Machine-learning estimates, not calculations

| formula | functional | remark | work of separation [J/m^2] |
|---|---|---|---|
| TiW(100) [bcc (100)] on an YOF(0001) substrate | ML-estimated r2SCAN+rVV10 | this method failed a lab check: work of separation | 1.1 |
| Ta$_{2}$B(101) on a Ni$_{2}$Ge(100) substrate | ML-estimated r2SCAN+rVV10 | - | 4.7 |
| Ga(010)/HfGeO$_{4}$(112) (scheelite structure) | ML-estimated r2SCAN+rVV10 | this method failed a lab check: a work of adhesion's change between two substrates | 1.4 |
| Zr$_{5}$Al$_{3}$C(10$\bar{1}$0) on a Bi$_{2}$GeO$_{5}$(100) substrate | ML-estimated r2SCAN+rVV10 | this method failed a lab check: work of separation | 3.5 |
| Pnma Co2Si(100) on C2/m In2Ge2O7(111) | ML-estimated r2SCAN+rVV10 | this method failed a lab check: work of separation | 2.3 |
| R-3m LiPb(10-11) on I41md TaP(001) | ML-estimated r2SCAN+rVV10 | - | 2.6 |
| cubic CdS(110) on a SrSnO$_{3}$(010) substrate | ML-estimated r2SCAN+rVV10 | - | 1.1 |
| β-W(100) on an IrGe(001) substrate | ML-estimated r2SCAN+rVV10 | - | 4.4 |
| Pd$_{4}$Se(110) on a CuInS$_{2}$(110) substrate | ML-estimated r2SCAN+rVV10 | this method failed a lab check: work of separation | 1.9 |
| PdHg(101) on a NbAs$_{2}$(10$\bar{1}$) substrate | ML-estimated r2SCAN+rVV10 | - | 1.5 |
| hexagonal Co(10$\bar{1}$1) on a Te$_{2}$SO$_{7}$(010) substrate | ML-estimated r2SCAN+rVV10 | this method failed a lab check: work of separation | 0.5 |
| cubic CdSe(110) on a hexagonal CuAlO$_{2}$(10$\bar{1}$0) substrate | ML-estimated r2SCAN+rVV10 | - | 0.3 |
| I4/m Nb5Se4(110) on P4/mbm Nb3B2(111) | ML-estimated r2SCAN+rVV10 | - | 2.9 |
| Fe$_{2}$B(001) on a CrSb(0001) substrate | ML-estimated r2SCAN+rVV10 | - | 3.6 |
| Sc$_{5}$Si$_{3}$(10$\bar{1}$0) on an Ir$_{2}$Si(100) substrate | ML-estimated r2SCAN+rVV10 | - | 5.1 |
| hexagonal La(0001) on a V$_{2}$AlC(0001) substrate | ML-estimated r2SCAN+rVV10 | - | 3.1 |
| CaTi$_{2}$O$_{4}$(010) on a MgF$_{2}$(110) substrate | ML-estimated r2SCAN+rVV10 | this method failed a lab check: work of separation | 1.1 |
| MgAu(110) on an YB$_{12}$(110) substrate | ML-estimated r2SCAN+rVV10 | - | 2.2 |
| Ti(0001)/N-terminated Ti$_{3}$AlN(111) (antiperovskite structure) | ML-estimated r2SCAN+rVV10 | this method has passed no lab check, and failed one on pairs that react | 4.5 |
| Pm-3m ZrIr3(100) on P4/nmm TaMoN(001) | ML-estimated r2SCAN+rVV10 | - | 3.2 |
| PrOI(001) on a SrZn$_{2}$P$_{2}$(10$\bar{1}$1) substrate | ML-estimated r2SCAN+rVV10 | - | 0.2 |
| CuGaSe$_{2}$(110) on a Na$_{3}$PaF$_{8}$(110) substrate | ML-estimated r2SCAN+rVV10 | - | 0.4 |
| Fe(111) on a LaSn$_{3}$(110) substrate | ML-estimated r2SCAN+rVV10 | - | 2.7 |
| ThN(111) on a TaSi$_{2}$(0001) substrate | ML-estimated r2SCAN+rVV10 | - | 3.4 |